Neural-network predictions:

At the ML-hybrid DFT (HSE06) level, NaSiPTe in Pca2_1 shows a predicted band gap of 2.26 eV.
At the ML-r2SCAN+rVV10 level, germanium-arsenic-tellurium glass (23 at.% Ge, 29 at.% As and 48 at.% Te) (remark: a learned potential made the glass) shows a Young's modulus of 22.9 GPa.
According to ML-hybrid DFT (HSE06), amorphous As38Si24Se38 (remark: a learned potential made the glass) has a predicted band gap (tail states excluded) of 2.27 eV.
At the ML-r2SCAN+rVV10 level, the α-cristobalite-structured silica(001)–calcium(111) interface (remark: this method failed a lab check) shows an interfacial work of separation of 2.65 J/m^2.
At the ML-r2SCAN+rVV10 level, La24.1Si18.9O22.8N34.2 glass (remark: a learned potential made the glass) shows a mass density of 5.24 g/cm3.
According to ML-r2SCAN on a learned potential's paths, interstitial Ba diffusion in face-centered cubic Ba (path: the easiest) has an E_m of 0.04 eV.
According to ML-r2SCAN+U and HSE06, MgMn8Hg3Se12 in P63/mcm has a static relative permittivity of 15.7.
According to ML-r2SCAN+rVV10, beryllium oxide (10-10) deposited on platinum(II) sulfide (101) (remark: this method failed a lab check) has an interfacial work of separation of 0.69 J/m^2.
At the ML-DFT (r2SCAN) level, non-crystalline cobalt-titanium-aluminum (61 at.% Co, 24 at.% Ti and 15 at.% Al) (remark: a learned potential made the glass) shows a mass density of 6.85 g/cm3.
According to ML-r2SCAN+rVV10, single-layer α-In2Se3 (octahedral indium down) supported on cobalt(10-10) has an energy per unit area to separate the interface into unrelaxed slabs of 3.11 J/m^2.
At the ML-DFT (r2SCAN) level, Sc-Mg-Si-O glass (cation ratio Sc:Mg:Si = 71:19:10) (remark: a learned potential made the glass) shows a predicted E_g (with band tails) of 4.05 eV.
According to ML-DFT (r2SCAN), Cs2CdGe4(010) in Fddd has an ionization potential (IP) of 3.04 eV.